Estimates, from a fitted model

For each compound: ML-estimated bulk modulus [GPa]; ML-estimated formation enthalpy [eV/atom]; ML-estimated mean atomic volume [Å³]; ML-estimated Debye θ [K]; ML-estimated thermal conductivity k [W/m·K]
Al₀.₉₉Bi₀.₀₁ | 76, -0.05, 16.89, 420, 182
YAl3H12 (space group Fm-3c) | 33, -0.14, 10.78, 540, 5.1
CeSiAs | 80, -1.03, 22.8, 300, 2.99
Ni₄As₂O₉ | 160, -1.45, 10.46, 540, 8.1
K₂CaSnMo₂O₁₀ | 45, -2.30, 16.29, 330, 1.50
KO₆Si₂Ta | 79, -2.97, 13.97, 420, 3.19
Sm4Fe3O8 | 130, -2.86, 13.13, 360, 2.75
Nb₃Ni (space group Cmcm, orthorhombic) | 200, -0.11, 16.30, 360, 11.6
CeAlNi₄ | 140, -0.52, 14.19, 370, 9.6
Ta₀.₂W₀.₈B | 340, -0.48, 10.37, 550, 37.5
CeFeO₃ | 170, -2.88, 11.97, 450, 5.6
P₀.₄₅₅Fe₂N₀.₄₅₅ | 180, -0.28, 10.53, 470, 5.2
Mg₃P₅ | 60, -0.56, 19.39, 480, 4.11
In₇S₁₀ | 61, -0.74, 23.3, 240, 2.45
Re8C7 (space group P4332) | 410, -0.05, 10.41, 520, 41.7
CaO₆ | 25, -0.84, 14.09, 310, 1.99
In₀.₈₉W₁.₂Mo₀.₈ | 190, 0.12, 17.31, 330, 19.0
CSe | 6.6, 0.64, 25.8, 120, 6.1
Mn₂.₄₆Fe₀.₅Si₀.₅₄P₀.₅ (space group P6/mmm, hexagonal) | 120, -0.38, 12.04, 470, 5.7
Al₀.₃₉Pt₃.₆₁ | 270, -0.24, 14.81, 250, 42.4
Er₀.₈Sc₀.₂ | 46, -0.09, 29.3, 200, 9.4
ErH₁₂ (space group I4/mmm, tetragonal) | 15, -0.05, 9.10, 320, 2.78
Dy0.5Er0.5 | 43, -0.07, 30.8, 180, 9.5
K₂VFeO₅ | 47, -2.19, 15.44, 350, 2.36